Calculated results with some random noise added

## baddeleyite-type HfO2, barium dopant on a hafnium site (Ba_Hf)
approximate hybrid DFT (HSE06) results
remark: the host may rearrange around Ba_Hf(0)
(2-/0) thermodynamic transition level above the valence band edge: 1.67 eV